Surrogate-model predictions

rhombohedral GaF3(10-14)/rhombohedral Al4C3(0001) interface
functional: surrogate r²SCAN+rVV10
ideal work of separation: 0.69 J m⁻²

Cmcm VB(010) on Pm-3m Cu3Au(110)
functional: surrogate r²SCAN+rVV10
ideal work of separation: 3.89 J m⁻²

orthorhombic PtSi(100)/cubic La(100) interface
functional: surrogate r²SCAN+rVV10
ideal work of separation: 3.52 J m⁻²

cubic TbMg(100)/cubic Ca(100) interface
functional: surrogate r²SCAN+rVV10
ideal work of separation: 1.64 J m⁻²

Ga(010)/MgO(110) (rock salt type) interface
functional: surrogate r²SCAN+rVV10
remark: this method failed a lab check: a work of adhesion's change between two substrates
ideal work of separation: 1.25 J m⁻²

Sb(0001) on YVO4(100) (zircon structure)
functional: surrogate r²SCAN+rVV10
remark: this method failed a lab check: a work of adhesion's change between two substrates
ideal work of separation: 0.36 J m⁻²

orthorhombic Pd3Te2(110)/trigonal Sm2O2S(0001) interface
functional: surrogate r²SCAN+rVV10
remark: this method failed a lab check: work of separation
ideal work of separation: 0.72 J m⁻²

hexagonal Nd(0001)/cubic FeSi(100) interface
functional: surrogate r²SCAN+rVV10
remark: this method failed a lab check: work of separation
ideal work of separation: 3.41 J m⁻²

hexagonal Ru(10-11)/rhombohedral LaAlO3(0001) interface
functional: surrogate r²SCAN+rVV10
remark: this method failed a lab check: work of separation
ideal work of separation: 1.24 J m⁻²

Rh(111)/SiC(10−10) (4H structure) interface
functional: surrogate r²SCAN+rVV10
remark: this method failed its lab check
ideal work of separation: 3.79 J m⁻²

P6/mmm NdGa2(10-12) on P-3m1 Ta2C(01-11)
functional: surrogate r²SCAN+rVV10
ideal work of separation: 2.64 J m⁻²

hexagonal Co(10-11)/cubic HoHg(111) interface
functional: surrogate r²SCAN+rVV10
ideal work of separation: 3.04 J m⁻²